Machine-learning estimates, not calculations

Calculations on N on O's site next to S on O's site in alpha-quartz GeO2 (space group P3121) with ML-HSE06 yield a neutral complex dissociation energy of 0.39 eV. With surrogate HSE06, we obtain for Be at an interstitial site next to the Na_Ga substitutional defect in wurtzite GaN a defect-pair binding energy for Na_Ga(-2) + Be_i(+2) → Na_Ga–Be_i(0) of 3.04 eV. With ML-predicted HSE06, we obtain for the first-neighbour pair formed by one Te atom in place of a host O atom and N on the O sublattice in HfZrO4 (space group Pc) (an ordered alloy) a defect-pair binding energy for N_O(+3) + Te_O(+4) → N_O–Te_O(+7) of 0.25 eV. Calculations on the nearest-neighbour pair of the Ga-on-Zn substitution and Be at a site normally held by In in crystalline InGaZnO4, with Ga and Zn ordered in rows with estimated HSE06 yield a complex binding energy for total charge +2 of -0.14 eV.